Q: What does ML-DFT (r2SCAN) give for NaMg₂AlTe₄ (I4̄2m)?
A: The r2SCAN-BTE orientationally averaged lattice thermal conductivity at 300 K in the isotopically pure limit is 2.75 W/m·K.

Task: estimate the ML-DFT (r2SCAN) result for Y-doped Pt at 550 K.
Answer: grain-boundary segregation free energy ΔG_seg -0.73 eV

Task: estimate the ML-DFT (r2SCAN) result for the (201) surface of BiPt3O6 (Cmmm).
Answer: work function 5.21 eV

Q: What does ML-r²SCAN+rVV10 with HSE06 band edges give for a NbPd₃(112)/Dy₂O₃(110) stack (remark: this method failed a lab check; 4f levels left out)?
A: The electron injection barrier is 1.77 eV.

Q: What does ML-hybrid DFT (HSE06) give for Na₂PbI₆ (P4/mnc)?
A: The high-frequency dielectric constant is 5.56.

Task: estimate the ML-DFT (r2SCAN) result for Ca4MgGa2 (R-3m).
Answer: bulk modulus 30.5 GPa

Q: What does ML-DFT (r2SCAN) give for TlTaO₄ (101) (I4₁/a) (from the bulk band edges)?
A: The VBM depth below vacuum is 7.00 eV.

Q: What does ML-r²SCAN with HSE06 band edges give for Mn on Sr's site in SrO (Fm-3m) (remark: further charges may be stable)?
A: The transition level ε(0/-1) measured from the VBM is 4.45 eV.

Q: What does ML-RPBE give for CoV₂O₆ (21̄1̄5) (P3̄1m)?
A: The C adsorption energy (RPBE) is 4.21 eV.

Q: What does ML-r²SCAN+rVV10 give for a-Si₁₅.₈Sn₉.₁Ga₇.₇Al₂.₅O₆₅ (remark: a learned potential made the glass)?
A: The ΔE_form is -2.40 eV/atom.

Q: What does ML-r²SCAN+U give for HfV₂O₄ (110) (Imma)?
A: The VBM depth below vacuum is 3.23 eV.

Q: What does ML-r²SCAN+rVV10 give for amorphous Mg85Si15 oxynitride with 48% N (remark: a learned potential made the glass)?
A: The mass density ρm is 2.85 g/cm^3.